Q: What does ML-r2SCAN with HSE06's shift give for amorphous AgAl (atomic ratio Ag:Al = 60:40) (remark: a learned potential made the glass; this method failed a lab check)?
A: The estimated Tauc band gap is 2.07 eV.

Q: What does ML-r2SCAN with HSE06's shift give for amorphous Bi–W–Si (41 at.% Bi, 11 at.% W and 48 at.% Si) (remark: a learned potential made the glass; this method failed a lab check)?
A: The estimated Tauc band gap is 1.02 eV.

Q: What does ML-r2SCAN with HSE06's shift give for amorphous Al54Si31Co15 oxide (remark: a learned potential made the glass; this method failed a lab check)?
A: The estimated Tauc band gap is 4.61 eV.

Q: What does ML-r2SCAN with HSE06's shift give for amorphous Zr93Al7 oxynitride with 41% N (remark: a learned potential made the glass; this method failed a lab check)?
A: The estimated Tauc band gap is 3.18 eV.

Task: estimate the ML-r2SCAN with HSE06's shift result for amorphous Al56B44 oxynitride with 11% N (remark: a learned potential made the glass; this method failed a lab check).
Answer: estimated Tauc band gap 5.93 eV

Q: What does ML-r2SCAN with HSE06's shift give for amorphous Sc–Ge–As–Se (11 at.% Sc, 17 at.% Ge, 21 at.% As and 51 at.% Se) (remark: a learned potential made the glass; this method failed a lab check)?
A: The estimated Tauc band gap is 1.52 eV.

Q: What does ML-r2SCAN with HSE06's shift give for amorphous Zn-Hf-Si-O-N (cation ratio Zn:Hf:Si = 45:44:11, N/(N+O) = 0.13) (remark: a learned potential made the glass; this method failed a lab check)?
A: The estimated Tauc band gap is 3.93 eV.

Task: estimate the ML-r2SCAN with HSE06's shift result for amorphous SiCaYBOx (Si:Ca:Y:B = 58:22:11:9) (remark: a learned potential made the glass; this method failed a lab check).
Answer: estimated Tauc band gap 6.63 eV

Task: estimate the ML-r2SCAN with HSE06's shift result for amorphous B-Nb-Al-O-N (cation ratio B:Nb:Al = 53:32:15, N/(N+O) = 0.05) (remark: a learned potential made the glass; this method failed a lab check).
Answer: estimated Tauc band gap 4.26 eV

Q: What does ML-r2SCAN with HSE06's shift give for amorphous Ta50La36Ga14 oxynitride with 13% N (remark: a learned potential made the glass; this method failed a lab check)?
A: The estimated Tauc band gap is 4.12 eV.

Q: What does ML-r2SCAN with HSE06's shift give for amorphous Mg-Hf-O-N (cation ratio Mg:Hf = 60:40, N/(N+O) = 0.22) (remark: a learned potential made the glass; this method failed a lab check)?
A: The estimated Tauc band gap is 4.03 eV.

Task: estimate the ML-r2SCAN with HSE06's shift result for amorphous HfSiTaOx (Hf:Si:Ta = 68:18:14) (remark: a learned potential made the glass; this method failed a lab check).
Answer: estimated Tauc band gap 5.17 eV

Task: estimate the ML-r2SCAN with HSE06's shift result for amorphous Ga–Te (7 at.% Ga and 93 at.% Te) (remark: a learned potential made the glass; this method failed a lab check).
Answer: estimated Tauc band gap 0.52 eV

Task: estimate the ML-r2SCAN with HSE06's shift result for amorphous In58Al23Sn19 oxide (remark: a learned potential made the glass; this method failed a lab check).
Answer: estimated Tauc band gap 2.49 eV

Q: What does ML-r2SCAN with HSE06's shift give for amorphous Sb–Te–Se (44 at.% Sb, 35 at.% Te and 21 at.% Se) (remark: a learned potential made the glass; this method failed a lab check)?
A: The estimated Tauc band gap is 0.76 eV.

Q: What does ML-r2SCAN with HSE06's shift give for amorphous Al-Sn-O-N (cation ratio Al:Sn = 50:50, N/(N+O) = 0.5) (remark: a learned potential made the glass; this method failed a lab check)?
A: The estimated Tauc band gap is 2.54 eV.

Q: What does ML-r2SCAN with HSE06's shift give for amorphous W–Ge–Se (46 at.% W, 38 at.% Ge and 16 at.% Se) (remark: a learned potential made the glass; this method failed a lab check)?
A: The estimated Tauc band gap is 2.03 eV.

Q: What does ML-r2SCAN with HSE06's shift give for amorphous Hf-Zr-Al-O-N (cation ratio Hf:Zr:Al = 42:36:22, N/(N+O) = 0.2) (remark: a learned potential made the glass; this method failed a lab check)?
A: The estimated Tauc band gap is 3.87 eV.

Task: estimate the ML-r2SCAN with HSE06's shift result for amorphous Zr56Hf40Sr4 oxide (remark: a learned potential made the glass; this method failed a lab check).
Answer: estimated Tauc band gap 5.19 eV

Task: estimate the ML-r2SCAN with HSE06's shift result for amorphous Sn–P–Se (37 at.% Sn, 35 at.% P and 28 at.% Se) (remark: a learned potential made the glass; this method failed a lab check).
Answer: estimated Tauc band gap 0.52 eV

Task: estimate the ML-r2SCAN with HSE06's shift result for amorphous Sr89Si11 oxynitride with 31% N (remark: a learned potential made the glass; this method failed a lab check).
Answer: estimated Tauc band gap 2.59 eV

Task: estimate the ML-r2SCAN with HSE06's shift result for amorphous Mg–Si–Sb–Se (25 at.% Mg, 10 at.% Si, 13 at.% Sb and 52 at.% Se) (remark: a learned potential made the glass; this method failed a lab check).
Answer: estimated Tauc band gap 1.98 eV

Q: What does ML-r2SCAN with HSE06's shift give for amorphous TaTiOx (Ta:Ti = 83:17) (remark: a learned potential made the glass; this method failed a lab check)?
A: The estimated Tauc band gap is 4.46 eV.

Task: estimate the ML-r2SCAN with HSE06's shift result for amorphous La-Y-O-N (cation ratio La:Y = 75:25, N/(N+O) = 0.1) (remark: a learned potential made the glass; this method failed a lab check).
Answer: estimated Tauc band gap 3.33 eV

Q: What does ML-r2SCAN with HSE06's shift give for amorphous PScOx (P:Sc = 95:5) (remark: a learned potential made the glass; this method failed a lab check)?
A: The estimated Tauc band gap is 6.99 eV.

Task: estimate the ML-r2SCAN with HSE06's shift result for amorphous As–Te–Se (20 at.% As, 17 at.% Te and 63 at.% Se) (remark: a learned potential made the glass; this method failed a lab check).
Answer: estimated Tauc band gap 1.18 eV

Q: What does ML-r2SCAN with HSE06's shift give for amorphous Hf–As–S (18 at.% Hf, 34 at.% As and 48 at.% S) (remark: a learned potential made the glass; this method failed a lab check)?
A: The estimated Tauc band gap is 1.83 eV.

Task: estimate the ML-r2SCAN with HSE06's shift result for amorphous In–Ge–S (34 at.% In, 21 at.% Ge and 45 at.% S) (remark: a learned potential made the glass; this method failed a lab check).
Answer: estimated Tauc band gap 0.69 eV

Task: estimate the ML-r2SCAN with HSE06's shift result for amorphous SiAlTiOx (Si:Al:Ti = 78:17:5) (remark: a learned potential made the glass; this method failed a lab check).
Answer: estimated Tauc band gap 4.83 eV

Task: estimate the ML-r2SCAN with HSE06's shift result for amorphous SiLaAlTiOx (Si:La:Al:Ti = 56:19:14:11) (remark: a learned potential made the glass; this method failed a lab check).
Answer: estimated Tauc band gap 4.75 eV

Q: What does ML-r2SCAN with HSE06's shift give for amorphous Sn–Ge (12 at.% Sn and 88 at.% Ge) (remark: a learned potential made the glass; this method failed a lab check)?
A: The estimated Tauc band gap is 0.31 eV.

Task: estimate the ML-r2SCAN with HSE06's shift result for amorphous TiSrNbZrOx (Ti:Sr:Nb:Zr = 71:12:11:6) (remark: a learned potential made the glass; this method failed a lab check).
Answer: estimated Tauc band gap 4.14 eV